Calculated results with some random noise added

Q: What does approximate DFT-HSE06 give for the (Kᵢ–Zr(Si)) defect complex in quartz (silica) in P3₂21, trigonal (remark: the host may rearrange around Zr_Si–K_i(-1); Zr_Si–K_i(-1) may not be converged; the host may rearrange around K_i(-1))?
A: The pair binding energy for Fermi level at the conduction band minimum (positive means attraction) is 0.06 eV.

Q: What does approximate DFT-HSE06 give for the (Hᵢ–Si(Ga)) defect complex in monoclinic gallium oxide?
A: The pair binding energy for Si(Ga)• + Hᵢ• + 2 e⁻ -> (Si(Ga)-Hᵢ)× (positive means attraction) is 0.28 eV.